Surrogate-model predictions

1. wurtzite GaN (P63mc), Sn on Ga's site next to Ti on Ga's site: estimated DFT-HSE06 (remark: shallow levels aren't counted) transition level ε(+2/+1) measured from the VBM 2.39 eV
2. β-gallium sesquioxide (C2/m), complex of Ta replacing Ga and a Ga interstitial: surrogate DFT-HSE06 binding energy of the complex (neutral defects, > 0 is attractive) 0.69 eV